Estimated by a model fitted to DFT

{"formula": "P6/mmm ThIr5(10-10) on F-43m ZnSe(110)", "xc": "surrogate r²SCAN+rVV10", "remark": "this method failed a lab check: work of separation", "separation work [J m-2]": 2.11}
{"formula": "Ta (110) deposited on KNdTe2 (10-11)", "xc": "surrogate r²SCAN+rVV10", "remark": "this method failed a lab check: work of separation", "separation work [J m-2]": 1.15}
{"formula": "PtTe2 (0001) deposited on BaSiO3 (001)", "xc": "surrogate r²SCAN+rVV10", "remark": "this method failed a lab check: work of separation", "separation work [J m-2]": 0.33}
{"formula": "LuPd (100) deposited on Na2S (110)", "xc": "surrogate r²SCAN+rVV10", "remark": "this method failed a lab check: work of separation", "separation work [J m-2]": 0.99}
{"formula": "BaMgF4 (010) deposited on Cu2GeSe3 (010)", "xc": "surrogate r²SCAN+rVV10", "separation work [J m-2]": 0.41}
{"formula": "La (001)/rock salt-structured LiCl (110)", "xc": "surrogate r²SCAN+rVV10", "remark": "this method failed a lab check: a work of adhesion's change between two substrates", "ideal work of separation (W_sep) [J m-2]": 0.46}
{"formula": "Fe (110) deposited on TaB2 (10-11)", "xc": "surrogate r²SCAN+rVV10", "separation work [J m-2]": 3.95}
{"formula": "TiRu (111) deposited on MoC (11-20)", "xc": "surrogate r²SCAN+rVV10", "separation work [J m-2]": 4.4}
{"formula": "MgB2 (10-11) deposited on Pt (111)", "xc": "surrogate r²SCAN+rVV10", "separation work [J m-2]": 3.9}
{"formula": "TlAgTe (100) deposited on CaMg2Bi2 (0001)", "xc": "surrogate r²SCAN+rVV10", "separation work [J m-2]": 0.71}
{"formula": "SrNbO3 (010) deposited on bcc W (100)", "xc": "surrogate r²SCAN+rVV10", "separation work [J m-2]": 3.19}
{"formula": "P63/mmc PtSb(10-11) on Cmcm ZrTe5(010)", "xc": "surrogate r²SCAN+rVV10", "separation work [J m-2]": 0.84}